Estimated by a model fitted to DFT

estimated r2SCAN run on MgO [Fm-3m], N migration by the interstitial mechanism, rock-salt, charge +3 finished: migration enthalpy = 1.34 eV
estimated HSE06 run on zinc-blende InP, Cd on In's site next to Mo on In's site (remark: shallow levels aren't counted) finished: thermodynamic +1/0 level above the valence band = 0.78 eV